Estimated by a model fitted to DFT

According to ML-estimated HSE06, a nearest-neighbor pair of substitutional P on the O sublattice and Be in place of one Al atom in alpha-Al2O3 [R-3c] has a fixed-charge binding energy for Be_Al(+1) + P_O(+5) → Be_Al–P_O(+6) of 3.39 eV.

According to ML-predicted HSE06, the nearest-neighbour pair of Hf at a site normally held by Ga and the Be-on-Ga substitution in zinc-blende GaAs has a binding energy when E_F lies at the valence band's top of 0.32 eV.

At the ML-estimated HSE06 level, one Bi atom in place of a host Si atom paired with an extra C atom between lattice sites at nearest-neighbour distance in 4H-SiC shows a stabilization energy of the pair in Bi_Si(+1) + C_i(+2) → Bi_Si–C_i(+3) of -1.19 eV.

At the estimated HSE06 level, a single Na interstitial adjacent to the Ga-on-Zr substitution in monoclinic ZrO2 shows a pair binding energy (Ga_Zr(-1) + Na_i(-1) → Ga_Zr–Na_i(-2)) of 0.77 eV.